Machine-learning estimates for materials that may not exist (not calculations).

Mo₂LuLiO₈ [No. 82] was studied in ML-r²SCAN, where its bulk modulus equals 99 GPa.